| Formula | Space group | Theory | Free-carrier plasma frequency [eV] |
|---|---|---|---|
| Y2Ni3Si5 | Ibam | ML-r²SCAN | 3.38 |
| Sc7NbB16 | P6/mmm | ML-r²SCAN | 4.37 |
| ordered UNiSn0.5Ge0.5 | Pnma | ML-r²SCAN | 1.29 |
| TiCu2Si3 | I4/mmm | ML-r²SCAN | 3.75 |
| Ta2Ti8MoIr | C2/m | ML-r²SCAN | 2.77 |
| Sr2Ag6ZnGa | C2/m | ML-r²SCAN | 3.96 |
| Ba4IrAg | Pmma | ML-r²SCAN | 1.82 |
| Co21Ni2B6 | Fm-3m | ML-r²SCAN | 3.06 |
| DyMn3Sb2 | C2/m | ML-r²SCAN | 1.52 |
| Ba2Rh3Ge | P21/c | ML-r²SCAN | 2.30 |
| Ba6Mg3Al2Ag5Sn2 | P3m1 | ML-r²SCAN | 2.10 |
| Sr6AsP2 | Pnnm | ML-r²SCAN+rVV10 | 0.99 |